According to ML-r2SCAN meta-GGA, CoGa3 on c-BN(110) has a specific interface energy γ$_{i}$ of 3.61 J/m2.
At the ML-r2SCAN meta-GGA level, the Mg/GaN(0001) interface shows a specific interface energy γ$_{i}$ of -0.52 J/m2.
According to ML-r2SCAN meta-GGA, the C$_{49}$-TiSi$_{2}$/InAlP$_{2}$(001) interface has a specific interface energy γ$_{i}$ of 0.50 J/m2.
At the ML-r2SCAN meta-GGA level, the Rh$_{3}$Se$_{8}$/c-BN(110) interface shows a specific interface energy γ$_{i}$ of 3.57 J/m2.
At the ML-r2SCAN meta-GGA level, the YB$_{12}$/c-BN(110) interface shows a specific interface energy γ$_{i}$ of 3.60 J/m2.
At the ML-r2SCAN meta-GGA level, the WGe$_{2}$/Si(110) interface, with segregated F shows a specific interface energy γ$_{i}$ of 0.02 J/m2.
According to ML-r2SCAN meta-GGA, the HfNi$_{2}$Si$_{2}$/ZnSe(001) interface has a specific interface energy γ$_{i}$ of 0.90 J/m2.
At the ML-r2SCAN meta-GGA level, WNi4 on Ge(110) shows a specific interface energy γ$_{i}$ of 0.49 J/m2.
According to ML-r2SCAN meta-GGA, Nb3Ga on ZnTe(001) has a specific interface energy γ$_{i}$ of 0.76 J/m2.
According to ML-r2SCAN meta-GGA, the Ta$_{2}$Ni/BAs(110) interface has a specific interface energy γ$_{i}$ of 1.10 J/m2.
According to ML-r2SCAN meta-GGA, the ScZn/GaSb(100) interface has a specific interface energy γ$_{i}$ of -0.17 J/m2.
At the ML-r2SCAN meta-GGA level, the Ir/c-BN(110) interface shows a specific interface energy γ$_{i}$ of 4.37 J/m2.
According to ML-r2SCAN meta-GGA, HfIr3 on CdSe(0001) has a specific interface energy γ$_{i}$ of 0.79 J/m2.
According to ML-r2SCAN meta-GGA, the ZrB$_{12}$/β-Ga$_{2}$O$_{3}$($\bar{2}$01) interface has a specific interface energy γ$_{i}$ of -0.55 J/m2.
At the ML-r2SCAN meta-GGA level, the WGe$_{2}$/AlGaN$_{2}$(0001) interface shows a specific interface energy γ$_{i}$ of 1.92 J/m2.
At the ML-r2SCAN meta-GGA level, the Tb/4H-SiC(0001) interface shows a specific interface energy γ$_{i}$ of 0.70 J/m2.
According to ML-r2SCAN meta-GGA, the Pt$_{2}$Te$_{3}$/3C-SiC(100) interface has a specific interface energy γ$_{i}$ of 1.16 J/m2.
According to ML-r2SCAN meta-GGA, the LuSi/ZnO(000$\bar{1}$) interface has a specific interface energy γ$_{i}$ of -5.40 J/m2.
At the ML-r2SCAN meta-GGA level, the V/diamond(100) interface shows a specific interface energy γ$_{i}$ of 2.54 J/m2.
At the ML-r2SCAN meta-GGA level, the NiGe/Ga$_{2}$AsP(001) interface shows a specific interface energy γ$_{i}$ of 1.15 J/m2.
At the ML-r2SCAN meta-GGA level, the Yb/AlGaN$_{2}$(0001) interface shows a specific interface energy γ$_{i}$ of 0.15 J/m2.
At the ML-r2SCAN meta-GGA level, Hf5Sn3 on c-BN(001) shows a specific interface energy γ$_{i}$ of 2.83 J/m2.
According to ML-r2SCAN meta-GGA, the ScPd/BeTe(110) interface has a specific interface energy γ$_{i}$ of -0.09 J/m2.
According to ML-r2SCAN meta-GGA, the ScAs/InP(100) interface has a specific interface energy γ$_{i}$ of 0.46 J/m2.